# Properties predicted by machine learning for materials that may not exist

Ni2 S1 Sb2 Ta1 [P21/m, #11] was studied in ML-r2SCAN+rVV10, where its formation enthalpy equals -0.39 eV atom⁻¹.

Within ML-r2SCAN+rVV10, Fd-3m LiZn(100) on Pnma GeSe(100), fit 2 (remark: this method failed a lab check) is found to have a separation work of 0.99 J m⁻².

Within ML-r²SCAN, C3 Ga2 N3 V8 [P-3m1, #164] is found to have a plasma frequency ωp of 2.43 eV.

Within ML-r2SCAN+rVV10, C2/c PrNbO4(010) on Fm-3m MgO(100) (remark: this method failed a lab check) is found to have a separation work of 0.90 J m⁻².

a-Ga–As–Te–Se–S (12 at.% Ga, 31 at.% As, 10 at.% Te, 13 at.% Se and 34 at.% S) was studied in an ML model of a learned potential, where its mass density (ρ) equals 3.96 g/cm3.

Within ML-r2SCAN+rVV10 with HSE06 band edges, BiOI monolayer contacted by Tl(0001) (remark: this method failed a lab check) is found to have a ΦBn of -0.57 eV.

The (100) surface of Bi2CMnO6 [C2/c] (from the bulk band edges) was studied in ML-r2SCAN+U, where its E_vac − E_VBM equals 4.74 eV.

Within ML-r²SCAN, the (10-14) C1 Hf4 N1 surface [R-3m, #166] is found to have a vacuum work function of 3.60 eV.

MoNi4 on AlN(10-10) was studied in ML-r2SCAN with HSE06 band edges (remark: this method failed a lab check), where its ΦBn equals 2.96 eV.

Within ML-r2SCAN+rVV10 with HSE06 band edges, Nb2O5(001) covered by Mo2B(001) (remark: this method failed a lab check) is found to have a ΦBn of 0.46 eV.

Br1 C1 N3 Sc2 [Cmmm, #65] was studied in ML-HSE06, where its formation enthalpy equals -1.32 eV atom⁻¹.

Within ML-r²SCAN, Ge3 In1 Pd4 Y2 [P-4m2, #115] is found to have a B0 of 120 GPa.

BiOCl monolayer contacted by Al(110) was studied in ML-r2SCAN+rVV10, where its Wad (unrelaxed) equals 0.34 J m⁻².

Within ML-r²SCAN, Be2 Ni1 Zn1 [Fm-3m, #225] is found to have a formation enthalpy of -0.16 eV atom⁻¹.

Within ML-r²SCAN, Ag1 Co2 La2 [P-43n, #218] is found to have an estimated VBM–CBM gap of 0.00 eV.

The point defect Pd_Be in Be4 C2 N1 Sc1 [R3m, #160] was studied in ML-HSE06 (remark: further charges may be stable), where its E(0/+) - E_VBM equals 0.36 eV.

Fe3 Na1 [Fm-3m, #225] was studied in ML-r2SCAN+rVV10, where its formation enthalpy equals 0.26 eV atom⁻¹.

Within ML-HSE06, the (11-1) surface of Cs4As2O5 [Cm] (from the bulk band edges) is found to have an E_vac − E_VBM of 3.91 eV.

GaBN2 [Pmc21] was studied in ML-r²SCAN, where its estimated VBM–CBM gap equals 3.33 eV.

a-Sr–Ge–As (33 at.% Sr, 34 at.% Ge and 33 at.% As) was studied in ML-r2SCAN+rVV10 (remark: a learned potential made the glass), where its formation energy equals -0.61 eV atom⁻¹.

GeSe(100) covered by TaO2(110) was studied in ML-r2SCAN+rVV10 with HSE06 band edges (remark: this method failed a lab check), where its ΦBn equals 0.46 eV.

Within ML-HSE06 with spin–orbit coupling, the interface of Zn0.5625Cd0.4375S0.5625Te0.4375 with In0.8125Al0.1875P, (001) orientation, at the in-plane lattice constant of InP (remark: this method failed a lab check) is found to have a valence band discontinuity ΔEv (positive if higher in Zn0.5625Cd0.4375S0.5625Te0.4375) of 0.05 eV.

Within ML-r2SCAN+rVV10 with HSE06 band edges, AgCl(111) on top of AgCuS(010) is found to have a valence band discontinuity ΔEv (positive if higher in AgCl) of -0.85 eV.

Within ML-r²SCAN, the (112) Mo4 Ti5 Zn1 surface [P4/mmm, #123] is found to have a r2SCAN Ead(CO) of -3.06 eV.

Within ML-r²SCAN, a-SiCaYON (26.8 at.% Si, 12.3 at.% Ca, 3.4 at.% Y, 30.5 at.% O and 27 at.% N) (remark: a learned potential made the glass) is found to have a DC dielectric constant of 10.4.

Co3 Cu2 Mn3 O16 [Cm, #8] was studied in ML-r2SCAN+U, where its high-frequency dielectric constant ε∞ equals 11.2.

Within ML-r²SCAN, amorphous indium magnesium zinc oxide (Mg/(In+Mg+Zn) = 0.18, Zn/(In+Mg+Zn) = 0.18) (remark: a learned potential made the glass) is found to have a DC dielectric constant of 14.6.

Within ML-r²SCAN, Hf2Si on GaAs(100) is found to have an interfacial energy γ of 0.53 J m⁻².

the (0001) Mg6 S4 Se8 Sn4 Sr1 surface [R-3m, #166] was studied in ML-r2SCAN+rVV10, where its E_vac − E_VBM equals 5.19 eV.

The point defect Se_P in As1 In3 P2 [Cc, #9] was studied in ML-HSE06 (remark: further charges may be stable), where its E(0/+) - E_VBM equals 1.08 eV.

Within ML-r²SCAN, P2 Rh2 Sr1 [I4/mmm, #139] (remark: without LO-TO splitting) is found to have an ω_max(Γ) of 365 cm^-1.

Ta2C on c-BN(001) was studied in ML-r2SCAN with HSE06 band edges (remark: this method failed a lab check), where its ΦBn equals 2.81 eV.